README: all listed values are machine-learned estimates of what the stated method would give and should not be cited as calculations or measurements. Some random noise has been added.

The entry for the WGe2/Si(001) heterointerface hosting the Mo_i defect (remark: an idealized interface) records the ML-predicted r2SCAN segregation energy (energy change on moving the dopant from inside the semiconductor to its most stable interface site) as -1.8 eV.
Turning to the nearest-neighbour configuration of the Ag_Zn substitutional defect and the S interstitial in zinc-blende ZnS, the ML-predicted HSE06 pairing energy (isolated neutral defects minus neutral pair, positive if bound) amounts to 0.8 eV.
The ML-predicted r2SCAN data give the work of separation for V(110) bonded to PbF2(111) (fluorite structure) with an amount of Cl equivalent to 0.40 ML in between (remark: not checked against measurements) as about 0.33 J/m2.
Result for the ScGe/Si(110) interface with Pt at an interstitial site (remark: an idealized interface), ML-predicted r2SCAN level, segregation energy (negative when the best interface site is more stable than a site inside the semiconductor): -2.3 eV.
For reference, the ML-predicted r2SCAN segregation energy (final minus initial energy as the dopant leaves the semiconductor interior for the best interface site) for the TaSi2 (CrSi2 type)/SiGe(110) heterointerface hosting the O interstitial (remark: an idealized interface) is -0.6 eV.
For the Ir(111)-on-monazite-type LaPO4(001) interface carrying 4.4e14 Mg atoms per square centimetre (remark: this method failed a lab check: a work of adhesion's change between two substrates), the work of separation (relaxed, with the impurity staying on whichever surface gives the lower energy) expected from ML-predicted r2SCAN+rVV10 is about 1.5 J/m².
With ML-predicted r2SCAN+rVV10, the interfacial work of separation (both surfaces relaxed, impurity retained by the one that binds it more strongly) for Ni(001) deposited over 10.5 atoms of S per square nanometre on SrO-ended cubic perovskite-type SrTiO3(001) (remark: this method failed a lab check: a work of adhesion's change between two substrates) is 0.7 J/m².
Turning to Sb occupying one Si site at the interface between amorphous Ti0.6Zn0.4O1.6 and SiGe(001) (remark: an idealized interface; a learned potential made the glass), the ML-predicted r2SCAN bulk-to-interface transfer energy (dopant energy at the best interface site minus that in the semiconductor) amounts to -0.42 eV.
For a system consisting of SiGe (F-43m) containing one In atom in place of a host Ge atom and the La-on-Si substitution as nearest neighbours, the ML-predicted HSE06 binding energy (energy released when two neutral defects form a neutral pair) is 0.89 eV.
We consider the Sb(0001)/B-ended aluminium diboride-type ScB2(11-21) interface with a sheet density of 1.1e15 F atoms per cm² (remark: not checked against measurements), for which the ML-predicted r2SCAN work of separation is 0.1 J/m².
With exchange and correlation described by ML-predicted r2SCAN+rVV10, the relaxed adhesion energy (work per area to split the interface, minimized over which surface keeps the impurity) for Au(111) on Pd-ended delafossite-type PdCoO2(0001) with N at a dose of 6.3e14 cm^-2 trapped beneath the film (remark: this method has passed no lab check, and failed one on pairs that react) is 1.49 J/m².
Checked the ML-predicted r2SCAN segregation energy for a single Zn interstitial at an interface site in the LaPt5/Ge(111) stack (remark: an idealized interface) and got about -2.6 eV.
The ML-predicted HSE06 binding energy (cost of moving the two defects far apart, all species neutral) for a single F adatom directly beside Ta substituting for Mo in monolayer MoSe2 is about 1.34 eV.
We consider the first-neighbour pair formed by a vacancy left by a missing O atom and one Co atom in place of a host Y atom in Y2O3 (Ia-3), for which the ML-predicted HSE06 association energy (energy released on pairing, with all species neutral) is about 1.82 eV.
The ML-predicted r2SCAN functional places the best-site segregation energy for an interstitial B atom at the boundary between Si(001) and a film of ScPd3 (remark: an idealized interface) at -2.4 eV.
Property: minimum segregation energy (interface minus semiconductor interior, at the most favourable site); system: Mg substituting for Si at the interface of Zr5Te4 on Si(001) (remark: an idealized interface); ML-predicted r2SCAN value: -2.8 eV.
